* F-43m AlP(110) on Cmcm Ta3N5(001): ML-r2SCAN+rVV10 with HSE06 band edges VBO (film − the substrate) 0.79 eV